NiTi(NbO4)2 (R3); ML-HSE; electronic permittivity 5.20
CdI2 (P63mc); ML-r²SCAN and r²SCAN+rVV10; electronic permittivity 4.84
Sr2MgWO6 (P2_1/c); ML-r²SCAN; electronic permittivity 4.05
LiSbSe2 (Cc); ML-r²SCAN; electronic permittivity 11.2
ordered Na0.5Cs0.5F (R-3m); ML-r²SCAN; electronic permittivity by r2SCAN 2.17
K2CaSnSe4 (I-42m); ML-r²SCAN and r²SCAN+rVV10; electronic permittivity 4.69
Mg4AlCdP3S5O9 (P1); ML-r²SCAN; electronic permittivity 3.23
NbHfO4 (C222_1); ML-HSE; electronic permittivity 5.57
Al4Zn3In2Se12 (C2); ML-r²SCAN; electronic permittivity 6.10
Gd3AlO6 (R-3); ML-r²SCAN; electronic permittivity by r2SCAN 3.93
YCu2InO4 (P-3m1); ML-HSE; electronic permittivity 4.26
Ca10I6O25 (P-6); ML-HSE; electronic permittivity 3.31
FrRbS (P6_3/mmc); ML-r²SCAN; electronic permittivity 3.85
MnCrGeF6 (Cc); ML-r²SCAN+U and HSE06; electronic permittivity 2.38
NaSbO3 (Cmcm); ML-r²SCAN; electronic permittivity by r2SCAN 3.41
SrAuGaSe3 (P4cc); ML-r²SCAN; electronic permittivity 6.52